At the ML-r2SCANh level, Ga₂₆CoN₂₇ (Fm3̄m, cubic) shows an estimated bandgap of 1.96 eV.
At the ML-r2SCAN+rVV10 level, V₂TiNa₃Te₆ (C2/m, monoclinic) shows a heat of formation of -0.86 eV per atom.
According to ML-r²SCAN, Ta₂AmSr₃O₉ (P3̄m1, trigonal) has an estimated bandgap of 0.00 eV.
According to ML-GGA-PBEsol, Ga₅In₃ (P4/mmm, tetragonal) has a resistivity ρ at 300 K of 10.2 micro-ohm cm.
According to ML-HSE, NaDyS2 (R-3m) (remark: 4f levels left out) has an estimated bandgap of 3.19 eV.
According to ML-r²SCAN, the (0 1 0) TiAl₂O₅ surface (Cc, monoclinic) (from the bulk band edges) has an ionization potential of 7.94 eV.
At the ML-r²SCAN level, the (0 0 1) CuLu₂LiS₄ surface (P2₁/c, monoclinic) shows a surface energy of 0.53 J m-2.
At the ML-r2SCAN+rVV10 with HSE06 band edges level, LaVO₄(011) [P2₁/c]/KInTe₂(100) [I4/mcm] shows a valence-band edge of the film above that of the substrate of -3.03 eV.